Properties predicted by machine learning for materials that may not exist.

Y4ZnPb3 (P4/mmm) by ML-r2SCAN → interband ε$_{2}$ at 1.25 eV 29.6
Er$_{9}$In$_{3}$Rh$_{2}$S$_{21}$ (Pc, No. 7), $\mathrm{S_{i}}$ defect, growth conditions most conducive to defect formation by ML-r²SCAN with HSE06 band edges (remark: further charges may be stable) → energy of formation for net charge +1 with the electron chemical potential at the VBM 0.84 eV